{"formula": "Sc4GeS3", "sg": "R-3m", "case": "(10-14) surface", "xc": "ML-rev-vdW-DF2", "surface energy [J/m2]": 0.8}
{"formula": "LaYMgSi2 (105) surface", "sg": "I4/mmm", "xc": "ML-r2SCAN", "surface energy [J/m2]": 1.2}